Compound & Symmetry & Theory & Optical permittivity ε_opt \\
\hline
CaLa2PdO6 & #146 & ML-hybrid DFT (HSE06) & 4.83 \\